Estimated by a model fitted to DFT

a fcc Cu(100)/cubic CsCl(110) stack was studied in ML-r2SCAN+rVV10 (remark: this method failed a lab check: work of separation), where its work of separation (WoS) equals 0.4 J/m^2.

Within ML-r2SCAN+rVV10, Fm-3m Co(110) on P42/mnm Bi2MgO6(101) (remark: this method failed a lab check: work of separation) is found to have a work of separation (WoS) of 4 J/m^2.